Surrogate-model predictions

Crystal, Symmetry, System, Method, Remark, Result
4H-SiC, P63mc, Al on C's site next to interstitial O, ML-predicted HSE06, -, "binding energy (n-type limit, E_F = E_c, isolated defects minus complex) -0.51 eV"
monoclinic hafnium(IV) oxide, -, Sc_{Hf}–K_{Hf} complex, ML-estimated HSE06, shallow levels aren't counted, transition level ε(-/2-) measured from the VBM 1.31 eV
α-aluminum(III) oxide, -, F_{O}–B_{Al} complex, ML-predicted HSE06, shallow levels aren't counted, transition level ε(-/3-) measured from the VBM 7.68 eV
alpha-quartz SiO2, P3221, Y on Si's site next to interstitial K, ML-estimated HSE06, -, "binding energy ((Y_{Si}-Kᵢ)⁺ formed from Y_{Si}⁰ + Kᵢ⁺, isolated defects minus complex) 0.83 eV"
diamond cubic elemental silicon, "Fd-3m, cubic", Coᵢ–Te_{Si} complex, ML-estimated HSE06, -, "binding energy (neutral defects, isolated defects minus complex) 0.45 eV"
diamond-cubic germanium, "Fd-3m, cubic", Cᵢ–Mn_{Ge} complex, ML-HSE06, -, "binding energy ((Mn_{Ge}-Cᵢ)⁺ formed from Mn_{Ge}⁰ + Cᵢ⁺, isolated defects minus complex) 1.19 eV"
bixbyite In2O3, Ia-3, P on O's site next to interstitial H, ML-HSE06, shallow levels aren't counted, transition level ε(6+/4+) measured from the VBM 0.98 eV
HfZrO₄ (hafnium zirconate), "Pc, monoclinic", "Oᵢ–Mg_{Zr} complex, an ordered alloy", surrogate HSE06, -, "binding energy (neutral defects, isolated defects minus complex) 1.61 eV"
m-zirconium(IV) oxide, -, Te_{O}–Sc_{Zr} complex, ML-estimated HSE06, -, "binding energy ((Sc_{Zr}-Te_{O})⁵⁺ formed from Sc_{Zr}⁻ + Te_{O}⁶⁺, isolated defects minus complex) 1.99 eV"
wurtzite gallium mononitride, "P6₃mc, hexagonal", Feᵢ–C_{N} complex, ML-predicted HSE06, -, "binding energy (E_F = E_v + E_g/2, isolated defects minus complex) 1.2 eV"
CuAu-I ordered InGaAs₂, "P-4m2, tetragonal", "Ti_{Ga}–Ga_{As} complex, an ordered alloy", ML-predicted HSE06, -, "binding energy ((Ga_{As}-Ti_{Ga})⁰ formed from Ga_{As}⁻ + Ti_{Ga}⁺, isolated defects minus complex) 0.67 eV"
rutile GeO2, P42/mnm, Mg on Ge's site next to interstitial Na, ML-estimated HSE06, -, "binding energy ((Mg_{Ge}-Naᵢ)⁻ formed from Mg_{Ge}²⁻ + Naᵢ⁺, isolated defects minus complex) 1.15 eV"
cubic gallium monoarsenide, -, Nᵢ–Zn_{Ga} complex, surrogate HSE06, -, "binding energy ((Zn_{Ga}-Nᵢ)²⁻ formed from Zn_{Ga}⁻ + Nᵢ⁻, isolated defects minus complex) -0.29 eV"
InGaZnO₄ (indium gallium zinc oxide), "P2/m, monoclinic", "Oᵢ–Br_{O} complex, an ordered alloy", estimated HSE06, shallow levels aren't counted, transition level ε(+/-) measured from the VBM 2.13 eV
wurtzite AlN, P63mc, Ge on Al's site next to Mn on Al's site, ML-estimated HSE06, -, "binding energy ((Ge_{Al}-Mn_{Al})²⁺ formed from Ge_{Al}⁺ + Mn_{Al}⁺, isolated defects minus complex) -0.46 eV"
zinc-blende SiGe, -, "Niᵢ–N_{Si} complex, an ordered alloy", ML-estimated HSE06, -, "binding energy (neutral defects, isolated defects minus complex) 0.62 eV"